Q: What does ML-r2SCAN meta-GGA give for Sr2PbO3 in Immm?
A: The maximum IR mode intensity is 1381 km/mol.

Task: estimate the ML-r2SCAN+rVV10 and r2SCAN result for TlInZnTe3S in P1.
Answer: maximum IR mode intensity 312 km/mol

Q: What does ML-r2SCAN meta-GGA give for In2Al3Sb5 in I-4m2?
A: The maximum IR mode intensity is 727 km/mol.

Q: What does ML-r2SCAN meta-GGA give for BaNd2ZnO5 in I4/mcm?
A: The maximum IR mode intensity is 1758 km/mol.